Machine-learning estimates, not calculations

At the ML-estimated DFT-HSE06 level, diffusion of the Zr_Si-V_Si complex in 4H-SiC in No. 186 (charge state -2) shows a migration barrier of 3.68 eV. According to ML-predicted DFT-r2SCAN, diffusion of interstitial tin in tetragonal ZrO2 in No. 137 (charge state 0) has a migration barrier of 1.14 eV. At the surrogate DFT-HSE06 level, Mg on Si's site next to Pd on Si's site in diamond cubic Si in Fd-3m shows a pairing energy (Mg_Si′ + Pd_Si× → (Mg_Si-Pd_Si)′, > 0 is attractive) of 1.65 eV. At the surrogate DFT-HSE06 level, the zirconium vacancy complexed with an interstitial cobalt atom in ordered Hf0.5Zr0.5O2 in No. 7 (an ordered alloy) (remark: shallow levels aren't counted) shows a (+/2+) double donor level above the valence band of 1.24 eV.